Output of a DFT surrogate (not calculations)

We ran ML-r²SCAN on a single Si ↔ O site swap in ordered Si₀.₅Ge₀.₅O₂ (space group P-1) (charge: 0) and found that its formation energy of a close antisite pair is 10.6 eV.
When a single Pd ↔ Mo site swap in Mo₃Pd (space group Pm-3n) (charge: 0) is calculated with ML-r²SCAN, the formation energy of a close antisite pair is 0.5 eV.
We ran ML-r²SCAN on a single Fe ↔ Cu site swap in Fe₁₁Cu₅ (space group Pm-3m) (charge: 0) and found that its formation energy of a close antisite pair is -0.1 eV.
When a single In ↔ Rh site swap in Y₅Rh₂In₄ (space group Pbam) (charge: 0) is calculated with ML-r²SCAN, the formation energy of a close antisite pair is 1.4 eV.
When Sn and Zn on each other's sites in Zn2SnSiN4 (space group Pc) (charge: 0) is calculated with ML-r²SCAN, the formation energy of a close antisite pair is 1.2 eV.
We ran ML-r²SCAN on Ge and Ti on each other's sites in Ti3Ge (space group P42/n) (charge: 0) and found that its formation energy of a close antisite pair is 2.6 eV.
When a single In ↔ Mn site swap in MnIn₂ (space group Cmcm) (charge: 0) is calculated with ML-r²SCAN, the formation energy of a close antisite pair is 0.8 eV.
We ran ML-r²SCAN on a single Si ↔ Al site swap in AlSi₂ (space group P6₄22) (charge: 0) and found that its formation energy of a close antisite pair is 1.0 eV.
When B and Be on each other's sites in Be4B6O12Se (space group P31m) (charge: 0) is calculated with ML-r²SCAN, the formation energy of a close antisite pair is 1.1 eV.
When a single Ga ↔ Ni site swap in Ca₂Ni₂Ga (space group C2/c) (charge: 0) is calculated with ML-r²SCAN, the formation energy of a close antisite pair is 0.9 eV.
We ran ML-r²SCAN+rVV10 on a single As ↔ P site swap in ordered InP₀.₁₂₅As₀.₈₇₅ (space group F-43m) (charge: 0) and found that its formation energy of a close antisite pair is -0.1 eV.
We ran ML-r²SCAN on a single Hf ↔ In site swap in CuInHfMg₄ (space group I-4) (charge: 0) and found that its formation energy of a close antisite pair is 1.2 eV.
We ran ML-r²SCAN on a single Zn ↔ W site swap in Zn₂W(CN)₈ (space group I4/mcm) (charge: 0) and found that its formation energy of a close antisite pair is 3.4 eV.
When a single Bi ↔ La site swap in BiLaTe₃ (space group P2/m) (charge: 0) is calculated with ML-r²SCAN+rVV10, the formation energy of a close antisite pair is 0.1 eV.
We ran ML-r²SCAN on a single Hf ↔ Ba site swap in Ba₄Hf₂NbBiO₁₂ (space group P2/m) (charge: 0) and found that its formation energy of a close antisite pair is 3.8 eV.
We ran ML-r²SCAN on Cu and Zn on each other's sites in Sc2CuZn16 (space group R3m) (charge: 0) and found that its formation energy of a close antisite pair is -0.2 eV.
When Ag and Na on each other's sites in Na6Ag7 (space group R-3m) (charge: 0) is calculated with ML-r²SCAN, the formation energy of a close antisite pair is 0.4 eV.
We ran ML-r²SCAN on a single Pt ↔ Zr site swap in ZrPtIn₂ (space group Cmcm) (charge: 0) and found that its formation energy of a close antisite pair is 2.2 eV.
When Al and Te on each other's sites in Al2Te3 (space group Cc) (charge: 0) is calculated with ML-r²SCAN, the formation energy of a close antisite pair is 4.3 eV.
When a single Ba ↔ Ag site swap in BaAgGe (space group P4/nmm) (charge: 0) is calculated with ML-r²SCAN, the formation energy of a close antisite pair is 2.5 eV.
We ran ML-r²SCAN on a single Ni ↔ V site swap in V₃Ni₂₀B₆ (space group Fm-3m) (charge: 0) and found that its formation energy of a close antisite pair is 0.9 eV.
We ran ML-r²SCAN on a single Nd ↔ In site swap in NdIrIn₂ (space group Cmcm) (charge: 0) and found that its formation energy of a close antisite pair is 1.4 eV.
When a single Sn ↔ Ta site swap in TaSn₂ (space group Pnma) (charge: 0) is calculated with ML-r²SCAN, the formation energy of a close antisite pair is 2.5 eV.
When a single Mn ↔ C site swap in Mn₂Rh₂C (space group P-3m1) (charge: 0) is calculated with ML-r²SCAN, the formation energy of a close antisite pair is 2.6 eV.